crystal & symmetry & method & refractive index at 589 nm for light polarized along c \\
\hline
Ba1 Cs2 Hg1 Sb2 & #26 & ML-r2SCAN+rVV10 shifted to the HSE06 gap & 3.7 \\
As4 Sr5 & #64 & ML-r2SCAN shifted to the HSE06 gap & 3.4 \\